monoclinic RuCoFe2Sc2 (#12) | ML-r²SCAN | universal anisotropy index: 0.32
RhBi4 (Im-3m) | ML-r²SCAN | universal anisotropy index: 1.00
orthorhombic Sr2TeN (#38) | ML-r²SCAN+rVV10 | universal anisotropy index: 0.64
tetragonal TiCuSi2Rh (#99) | ML-r²SCAN | universal anisotropy index: 0.77